Estimated by a model fitted to DFT

| Formula | Functional | Remark | Work of separation [J/m^2] |
|---|---|---|---|
| cubic LaRh2(111) on an orthorhombic BaPd(010) substrate | ML-r2SCAN+rVV10 | - | 1.5 |
| Fm-3m Li2Se(111) on I4/mcm RbN3(100) | ML-r2SCAN+rVV10 | - | 0.4 |
| trigonal Ti3O(0001) on a rhombohedral NaNO3(0001) substrate | ML-r2SCAN+rVV10 | this method failed a lab check: work of separation | 5.5 |
| inverse perovskite Ti3InN(110) on a rhombohedral Ti8C5(0001) substrate | ML-r2SCAN+rVV10 | - | 4.3 |
| trigonal Ge2As2Te5(0001) on an orthorhombic Cd2GeAs4(100) substrate | ML-r2SCAN+rVV10 | - | 0.5 |
| P63/mmc Zr2InN(0001) on Aem2 Bi2TeO5(100) | ML-r2SCAN+rVV10 | this method failed a lab check: work of separation | 4.2 |
| Im-3m Na(110) on Fm-3m Ag(100) | ML-r2SCAN+rVV10 | - | 1.2 |
| face-centered cubic Au(111) on a β-BaO2H2(001) substrate | ML-r2SCAN+rVV10 | this method failed a lab check: work of separation | 0.6 |
| orthorhombic Y3Ge5(001) on a tetragonal Sn(100) substrate | ML-r2SCAN+rVV10 | - | 1.1 |
| tetragonal TaP(001) on a hexagonal Ru(0001) substrate | ML-r2SCAN+rVV10 | - | 5.8 |
| P6/mmm ZrB2(0001) on C2/m NbTe2(20-1) | ML-r2SCAN+rVV10 | - | 2.3 |
| tetragonal Mo2B(101) on a cubic Fe4N(111) substrate | ML-r2SCAN+rVV10 | - | 5.1 |
| cubic ScAl3(110) on a tetragonal TiAlN2(001) [rock salt (100)] substrate | ML-r2SCAN+rVV10 | - | 2.2 |
| body-centered cubic V(111) on a hexagonal YSF(0001) substrate | ML-r2SCAN+rVV10 | this method failed a lab check: work of separation | 1.8 |
| TiAl(101) on Mo2C(110) (ζ-Fe2N structure) | ML-r2SCAN+rVV10 | this method has passed no lab check, and failed one on pairs that react | 3.9 |
| W5Si3-type V5Si3(110) on a cubic Fe(110) substrate | ML-r2SCAN+rVV10 | - | 5.3 |